Surrogate-model predictions for real and hypothetical materials (not first-principles results).

ML-r²SCAN run on ZrZn3 (space group Pma2) finished: imaginary part of the dielectric constant due to interband transitions at 1 eV = 35.5
ML-r2SCAN+rVV10 run on RbBaPSe4 (space group P2_1/m, monoclinic) finished: volumetric mass density = 4.34 g/cm3
ML-r2SCAN+rVV10 shifted to the HSE06 gap run on Cs2LiScAs2 (space group Ibam, orthorhombic) finished: refractive index n (λ → ∞) = 2.52
ML-r2SCAN+rVV10 run on Ag2Pt3US6 (space group Fmmm, orthorhombic) finished: single-crystal elastic constant C66 = 20.5 GPa
ML-r²SCAN run on CoCuAsIrW2 (space group Pmc2_1, orthorhombic) finished: resistivity scaling figure of merit ρλ for the best axis = 19.9 ×10⁻¹⁶ Ω m²
ML-r2SCAN+rVV10 run on Na2Ba2O3 (space group P6_3/mmc, hexagonal), evaluated at temperature T = 300 K finished: median speed of heat-carrying phonons = 2.31 km s⁻¹
ML-r2SCAN with HSE06 band edges run on PdGa/AlSb(110) contact (remark: this method failed a lab check) finished: E_F − E_v at the interface = 0.57 eV
ML-r2SCAN+rVV10 run on Cu2BiBeO5 (space group Cmcm, orthorhombic) finished: absolute DOS spin polarization at E_F = 1.7 %
ML-r²SCAN run on SrPAl4 (space group P6/mmm, hexagonal) finished: σ_abs/V for a small spherical nanoparticle in water at λ = 400–700 nm = 11.3 μm²/μm³
ML-r2SCAN+rVV10 run on Cd3TeBr4 (space group I-4m2) finished: Young's modulus E = 18.2 GPa
ML-r2SCAN+rVV10 with HSE06 band edges run on orthorhombic Pt3Ge2(100) on top of cubic AlSb(110) (remark: this method failed a lab check) finished: E_F − E_v at the interface = 0.52 eV
ML-r²SCAN run on Ho3Ir3Ga8 (space group Immm, orthorhombic) finished: minimum unscreened plasma frequency = 2.31 eV
ML-r2SCAN + spin-orbit coupling run on BiPaS4 (space group Cm, monoclinic) finished: linear spin-splitting coefficient of the conduction band = 0.6044 eV Å
ML-r²SCAN run on MnRhSi (space group Pnma, orthorhombic) finished: resistivity scaling figure of merit ρλ for the best axis = 21.3 ×10⁻¹⁶ Ω m²
ML-r²SCAN run on BiSbS3 (space group Pnma), (110) surface finished: isotropic surface stress f (tensile positive) = 0.14 N/m
ML-r²SCAN run on Ti3FeP7SO28 (space group P-1, triclinic), evaluated at temperature T = 300 K finished: median speed of heat-carrying phonons = 2.68 km s⁻¹
ML-r2SCAN+rVV10 run on Sb(0001) on top of WO3(001) (monoclinic tungsten trioxide type) (remark: this method failed a lab check) finished: contact angle θ = 69 deg
ML-r²SCAN run on YV2Tc2Co (space group Pmma, orthorhombic) finished: energy of the lowest non-ferromagnetic order relative to the ferromagnetic state = -6 meV per magnetic atom
ML-r2SCAN+U and HSE06 run on RhV3O9 (space group Cc) finished: maximum thin-film energy harvesting figure of merit = 0.68 GPa
ML-r2SCANh run on Li4PdSnO6 (space group C2, monoclinic) finished: estimated min. direct gap = 3.61 eV
ML-r2SCAN+U run on Cu3Ni2RhO6 (space group C2/m) finished: resistivity scaling figure of merit ρλ for the best axis = 23.4 ×10⁻¹⁶ Ω m²
ML-r2SCAN+rVV10 run on Zn2BeSe2S (space group Cmc2_1, orthorhombic) finished: bulk-to-shear modulus ratio = 1.92
ML-r²SCAN run on HoAgSe2 (space group P2_12_12_1, orthorhombic) finished: transverse acoustic velocity = 1.85 km s⁻¹
ML-HSE06 run on NaGaBr4 (space group P2_1/c, monoclinic) finished: estimated E_g^SOC = 4.66 eV
ML-r2SCAN+rVV10 and r2SCAN run on SnGe3Mo4Se4S12 (space group P-1, triclinic) finished: polaron binding energy for holes = 10.5 meV
ML-r2SCAN + spin-orbit coupling run on BaLa4ON4 (space group Cm, monoclinic) finished: energy separation of the spin-split valence bands = 12.30 meV
ML-r2SCAN+rVV10 and r2SCAN run on ZnGe2Se (space group R3m, rhombohedral) finished: largest longitudinal piezoelectric stress constant = 0.24 C/m²
ML-r2SCAN+rVV10 run on SrPb2Bi3 (space group Cmmm, orthorhombic) finished: reflectance (λ = 450 nm) = 69.9 %
ML-r2SCAN+U shifted to the HSE06 gap run on RbNiSbF6 (space group P3, trigonal) finished: double refraction at long wavelengths = 0.061
ML-r2SCAN+U run on CaBaMnWO6 (space group Pc) finished: Young's modulus E = 159 GPa
ML-r²SCAN run on Co2Ni3Pt3 (space group Pmmm) finished: K = 226 GPa
ML-r²SCAN run on CaZr4Mg (space group P4/mmm, tetragonal) finished: imaginary part of the dielectric constant due to interband transitions at 2 eV = 20.3